These calculated values have been blurred a little, so none is exact

{"formula": "HfZrO4", "sg": "Pc", "case": "C on O's site next to Sc on Hf's site, an ordered alloy", "xc": "approximate HSE06", "remark": "the host may rearrange around C_O–Sc_Hf(+5); C_O–Sc_Hf(+5) may not be converged; the host may rearrange around C_O–Sc_Hf(+3)", "(5+/3+) transition level above the valence band [eV]": 2.87}
{"formula": "HfO2", "sg": "Pca21", "case": "vacancy of Hf next to interstitial H", "xc": "approximate HSE06", "remark": "the host may rearrange around v_Hf–H_i(+1); the host may rearrange around v_Hf–H_i(0)", "(+/0) donor level above the valence band [eV]": 0.61}
{"formula": "4H-SiC", "sg": "P63mc", "case": "S on C's site next to a vacancy of Si", "xc": "approximate HSE06", "remark": "S_C–v_Si can rearrange into a lower defect; v_Si can rearrange into a lower defect", "Eb for S(C)^• + V(Si)′′ -> (S(C)-V(Si))′ (isolated defects minus complex) [eV]": 5.52}